Machine-learning estimates for real and hypothetical materials (not calculations).

Task: estimate the ML-r2SCAN+rVV10, without spin-orbit coupling, over all directions result for triclinic ZnTaO3 [No. 2].
Answer: electron band mass 0.85 m_e

Task: estimate the ML-HSE06 result for a vacancy on the N sublattice (VN) in monoclinic KS3O4N3 [No. 12] (remark: further charges may be stable).
Answer: charge-state transition level (0/1-) referenced to the VBM 2.23 eV

Task: estimate the ML-r²SCAN result for monoclinic AlS2 [No. 12].
Answer: electronic contribution to the dielectric constant from r2SCAN 5.46

Task: estimate the ML-PBEsol result for a (201) slab of orthorhombic LaFeAs2 [No. 51].
Answer: workfunction 3.80 eV

Task: estimate the ML-r²SCAN result for tetragonal Cs3SiF7 [No. 127].
Answer: static dielectric constant 7.6

Task: estimate the ML-r2SCAN+rVV10 result for single-layer InSe contacted by Os(10-10).
Answer: unrelaxed W_sep 3.60 J m-2

Q: What does ML-r2SCAN+rVV10 give for In12Bi3Sb [P4/mmm]?
A: The plasma energy is 6.93 eV.

Q: What does ML-r2SCAN+rVV10 give for bilayer MoTe2Br2 (space group 12) (remark: this method failed a lab check)?
A: The work of adhesion is 0.243 J m-2.

Task: estimate the ML-r²SCAN result for cubic SiC4 [No. 224] (temperature: 300).
Answer: mean κ_lat at room temperature with no phonon–isotope scattering (r2SCAN phonon BTE) 3.06 W/m-K

Q: What does ML-HSE06 + spin-orbit coupling give for a SiGe (Ge fraction 0.875)/ZnMgSe (Zn fraction 0.6875) heterostructure, pseudomorphic on GaAs(001) (remark: this method failed a lab check)?
A: The barrier height for holes going from the first layer to the second layer is 1.69 eV.

Task: estimate the ML-r²SCAN result for tetragonal Pt10Re3Al [No. 123].
Answer: predicted band-gap energy 0.00 eV

Q: What does ML-r²SCAN give for tetragonal Ba14Mg7ZrZn7Ir [No. 123]?
A: The plasma energy is 2.44 eV.

Task: estimate the ML-r²SCAN result for orthorhombic ScAlN2 [No. 26].
Answer: mean κ_lat at room temperature with no phonon–isotope scattering (r2SCAN phonon BTE) 52 W/m-K

Q: What does ML-r²SCAN give for a neutral vacancy on the Cu sublattice (VCu) in orthorhombic Zr3Cu5 [No. 42] (at the Cu-rich extreme)?
A: The E_f is 1.06 eV.

Q: What does ML-r²SCAN give for a dilute P solute in Pd [Fm-3m]?
A: The heat of solution ΔH_sol from the pure element is -0.94 eV.

Q: What does ML-r2SCAN+rVV10 give for LiYTl3IBr8 [C2/c]?
A: The electron band mass is 1.37 m_e.

Q: What does ML-HSE06 give for rhombohedral CeHf3N4 [No. 166]?
A: The predicted band-gap energy is 0.00 eV.

Q: What does ML-r²SCAN give for Na2SbAsS4 [Imma]?
A: The ΔHf is -0.67 eV/atom.

Task: estimate the ML-r²SCAN result for triclinic BeZn3Si4Sb4P4 [No. 2].
Answer: bulk modulus B0 71 GPa

Task: estimate the ML-r²SCAN result for monoclinic BaAlH4I [No. 12].
Answer: rigidity modulus 11.7 GPa

Q: What does ML-r2SCAN+rVV10 give for HfSnO4 [Cmmm]?
A: The rigidity modulus is 104 GPa.

Q: What does ML-r²SCAN give for orthorhombic Nb3GeAu2Se6 [No. 47]?
A: The plasma energy is 2.48 eV.

Task: estimate the ML-r2SCAN+rVV10 result for rhombohedral Al2BiSb [No. 160] (remark: without LO-TO splitting).
Answer: highest phonon wavenumber at q = 0 (without LO–TO splitting) 332 cm-1

Q: What does ML-r²SCAN give for tetragonal PdCaAu6 [No. 123]?
A: The plasma energy is 5.75 eV.

Q: What does ML-r2SCAN with hybrid band edges give for amorphous Hf0.6Si0.4O1.71N0.19 in contact with GaN (remark: a learned potential made the glass; this method failed a lab check)?
A: The barrier height for electrons going from the semiconductor to the insulator is 2.43 eV.

Task: estimate the ML-r²SCAN result for amorphous Sn57S43 (at.%) (remark: a learned potential made the glass).
Answer: static relative permittivity 29.3

Q: What does ML-r²SCAN give for a (0001) slab of rhombohedral BaHf(BO3)2 [No. 148]?
A: The VBM depth below vacuum is 4.25 eV.

Task: estimate the ML-r2SCAN+rVV10 result for Ta5Si3(101) covered by Ba4As2O(001) (remark: this method failed a lab check).
Answer: interfacial work of separation 1.66 J m-2

Task: estimate the ML-r²SCAN result for rhombohedral Zn2InRuO6 [No. 146].
Answer: rigidity modulus 68 GPa

Q: What does ML-r2SCAN+rVV10 give for C40H24NiN6O6 [P-1]?
A: The predicted band-gap energy is 1.57 eV.

Task: estimate the ML-r²SCAN result for monoclinic K3NaPb2O6 [No. 11].
Answer: bulk modulus B0 64 GPa

Task: estimate the ML-r²SCAN result for amorphous Ge24Sb13Se63 (at.%) (remark: a learned potential made the glass).
Answer: static relative permittivity 12.3